Machine-learning estimates for real and hypothetical materials (not first-principles results).

compound & space group & theory & result \\
\hline
In$_{3}$Ni$_{2}$Ti$_{3}$ & P$\bar{6}$2m, no. 189 & ML-r²SCAN & bulk modulus 124 GPa \\
SnIn$_{2}$O$_{5}$ & Pnma, no. 62 & ML-r²SCAN & formation energy -1.76 eV/atom \\